# ML estimates (not calculations)

Calculations on Hf0.8Ca0.2S1.02N0.25/4H-SiC with ML-r2SCAN with hybrid band edges (remark: a learned potential made the glass; this method failed a lab check) yield a conduction band offset (insulator relative to the semiconductor) of 0.10 eV.